Estimates from a network trained on simulations for real and hypothetical materials (not simulated directly).

[ML-r²SCAN shifted to the HSE06 gap] YMg3N3 (P63/mmc): limiting efficiency of a 0.5-micrometre-thick solar cell based on the direct absorption spectrum = 8.5 %
[ML-r²SCAN shifted to the HSE06 gap] BaSrTa2Nb2O12 (P-1): limiting efficiency of a 0.5-micrometre-thick solar cell based on the direct absorption spectrum = 0.0 %
[ML-r²SCAN+rVV10 shifted to the HSE06 gap] C8Br16Cl3N4S2Sb (P-1): limiting efficiency of a 0.5-micrometre-thick solar cell based on the direct absorption spectrum = 6.3 %
[ML-r²SCAN+U shifted to the HSE06 gap] AcGeNaO6 (P312): limiting efficiency of a 0.5-micrometre-thick solar cell based on the direct absorption spectrum = 0.1 %
[ML-r²SCAN+rVV10 shifted to the HSE06 gap] C12H13N3Te6 (P21): limiting efficiency of a 0.5-micrometre-thick solar cell based on the direct absorption spectrum = 24.0 %
[ML-r²SCAN+U shifted to the HSE06 gap] Ca5MnO6 (Pa-3): limiting efficiency of a 0.5-micrometre-thick solar cell based on the direct absorption spectrum = 0.0 %
[ML-r²SCAN+rVV10 shifted to the HSE06 gap] SbAsO4 (P-1): limiting efficiency of a 0.5-micrometre-thick solar cell based on the direct absorption spectrum = 0.0 %
[ML-r²SCAN shifted to the HSE06 gap] HgSO3 (P-31m): limiting efficiency of a 0.5-micrometre-thick solar cell based on the direct absorption spectrum = 0.6 %
[ML-r²SCAN+rVV10 shifted to the HSE06 gap] C6H24N4O8 (P-1): limiting efficiency of a 0.5-micrometre-thick solar cell based on the direct absorption spectrum = 0.0 %
[ML-r²SCAN shifted to the HSE06 gap] Ba3BiO3Cl3 (Pnma): limiting efficiency of a 0.5-micrometre-thick solar cell based on the direct absorption spectrum = 0.1 %
[ML-r²SCAN+rVV10 shifted to the HSE06 gap] C12H18 (P-1): limiting efficiency of a 0.5-micrometre-thick solar cell based on the direct absorption spectrum = 0.0 %
[ML-r²SCAN+U shifted to the HSE06 gap] Rb3Au3V2F12 (R-3c): limiting efficiency of a 0.5-micrometre-thick solar cell based on the direct absorption spectrum = 2.5 %
[ML-r²SCAN shifted to the HSE06 gap] Li2NiGeS4 (Pc): limiting efficiency of a 0.5-micrometre-thick solar cell based on the direct absorption spectrum = 5.5 %
[ML-r²SCAN+rVV10 shifted to the HSE06 gap] BaSrCa2S4 (P21): limiting efficiency of a 0.5-micrometre-thick solar cell based on the direct absorption spectrum = 0.9 %
[ML-r²SCAN+rVV10 shifted to the HSE06 gap] K2As2O3S (P1): limiting efficiency of a 0.5-micrometre-thick solar cell based on the direct absorption spectrum = 0.4 %
[ML-r²SCAN shifted to the HSE06 gap] ThPF (R-3m): limiting efficiency of a 0.5-micrometre-thick solar cell based on the direct absorption spectrum = 23.7 %
[ML-r²SCAN+rVV10 shifted to the HSE06 gap] SeF4 (C2/c): limiting efficiency of a 0.5-micrometre-thick solar cell based on the direct absorption spectrum = 0.1 %
[ML-r²SCAN+rVV10 shifted to the HSE06 gap] Ba5H5I9O6 (P-1): limiting efficiency of a 0.5-micrometre-thick solar cell based on the direct absorption spectrum = 2.6 %
[ML-r²SCAN+U shifted to the HSE06 gap] SrNi2Sn2O7 (I4/mmm): limiting efficiency of a 0.5-micrometre-thick solar cell based on the direct absorption spectrum = 0.3 %
[ML-r²SCAN shifted to the HSE06 gap] LiAlCl4 (I-4): limiting efficiency of a 0.5-micrometre-thick solar cell based on the direct absorption spectrum = 0.0 %
[ML-r²SCAN+U shifted to the HSE06 gap] CuFeRh2O5 (P63/mmc): limiting efficiency of a 0.5-micrometre-thick solar cell based on the direct absorption spectrum = 20.7 %
[ML-r²SCAN+rVV10 shifted to the HSE06 gap] Sr3InP3 (Pnma): limiting efficiency of a 0.5-micrometre-thick solar cell based on the direct absorption spectrum = 23.8 %
[ML-r²SCAN+rVV10 shifted to the HSE06 gap] CsBr6Cl2 (P21/c): limiting efficiency of a 0.5-micrometre-thick solar cell based on the direct absorption spectrum = 13.8 %
[ML-r²SCAN+U+rVV10 shifted to the HSE06 gap] MnGe2Br6 (C2/m): limiting efficiency of a 0.5-micrometre-thick solar cell based on the direct absorption spectrum = 1.3 %